ML-RPBE gives the (001) surface of CaSc5Zn6 (space group Immm) a ΔE_CO* (RPBE) of -1.9 eV.
an ML model of the study of adsorption in HSE06 (starting from r2SCAN+rVV10's structures) gives a (01-12)-oriented surface of Ir$_{20}$Y$_{23}$ (space group R-3m) an E$_{ads}$ of CO (HSE06) of -2.7 eV.